Estimates, from a fitted model

compound | ML-estimated band gap [eV]
K2I4W3O20: 3.51
Rb2NiPbBr3Cl3: 2.39
Ag6Mg3Sn3Se4S8 (Cm): 1.89
CaGe3Sb12Te22: 0.43
K5GaGe2: 0.78
SrHfSi2O7: 6.92
NaPbCO3F: 4.40
TmScO3: 5.89